Surrogate-model predictions

Calculations on the +1 state of Nb on the C site paired with a C vacancy in 4H-SiC with ML-predicted r2SCAN yield an activation energy for migration of 5.71 eV.
With estimated HSE06, we obtain for Li at an interstitial site as a nearest neighbour of the Li_i defect in monoclinic ZrO2 in P21/c a complex binding energy, Li_i(+1) + Li_i(+1) → Li_i–Li_i(+2) of -0.02 eV.
Calculations on Si at a Hf site next to interstitial Fe in baddeleyite-type HfO2 with ML-estimated HSE06 yield a fixed-charge binding energy for Si_Hf(0) + Fe_i(+3) → Si_Hf–Fe_i(+3) of 1.48 eV.
Calculations on Li at an interstitial site and the W-on-In substitution side by side in crystalline InGaZnO4, with Ga and Zn ordered in rows with surrogate HSE06 yield a pair binding energy for a Fermi level at mid-gap of -0.85 eV.
With surrogate HSE06, we obtain for the S_O-Ti_Al complex in corundum (Al2O3) a binding energy (positive if they attract) (S_O(0) + Ti_Al(-1) → S_O–Ti_Al(-1)) of 0.35 eV.
With estimated HSE06, we obtain for Zr(i), q = 0 in Si in Fd-3m (diamond-cubic) a rate-limiting migration barrier of 2.22 eV.
Calculations on a complex of an extra K atom between lattice sites and the Si vacancy at nearest-neighbour separation in alpha-quartz SiO2 with ML-estimated HSE06 yield a binding energy (positive if they attract) (v_Si(0) + K_i(+1) → v_Si–K_i(+1)) of 1.13 eV.
Calculations on the As vacancy beside As replacing a Ga atom in zinc-blende GaAs with surrogate HSE06 yield an association energy for As_Ga(0) + v_As(-1) → As_Ga–v_As(-1) of 1.39 eV.
With ML-predicted HSE06, we obtain for the V_O defect immediately neighbouring a single Sn atom replacing Si in HfSiO4 in I41/amd an energy lowering upon pairing, Sn_Si(0) + v_O(+2) → Sn_Si–v_O(+2) of 0.97 eV.
With estimated HSE06, we obtain for the nearest-neighbour configuration of a single N interstitial and Ge occupying one C site in diamond a complex binding energy, Ge_C(0) + N_i(0) → Ge_C–N_i(0) of 0.1 eV.
Calculations on K on B's site next to Y on B's site in h-BN with ML-predicted HSE06 yield an equilibrium binding energy at mid-gap of 1.38 eV.
Calculations on the La_Hf-O_i pair in Hf0.5Zr0.5O2 in hafnia's polar orthorhombic form, with Hf and Zr in alternate (001) planes with ML-HSE06 (remark: shallow levels aren't counted) yield a thermodynamic -1/-3 level above the valence band of 2.37 eV.